Li$_{2}$Co$_{12}$Ni$_{7}$ (01$\bar{1}$1) (P$\bar{3}$m1) / ML-DFT (r2SCAN) / E$_{surf}$ 2.06 J/m^2
MoCrGe$_{2}$ (010) (P2$_{1}$) / ML-DFT (r2SCAN) / E$_{surf}$ 1.44 J/m^2
AlSb(BO$_{3}$)$_{2}$ (001) (C2) / ML-DFT (r2SCAN) / E$_{surf}$ 0.71 J/m^2
Hf$_{4}$Mn$_{2}$In$_{5}$ (010) (Pbam) / ML-DFT (r2SCAN) / E$_{surf}$ 1.29 J/m^2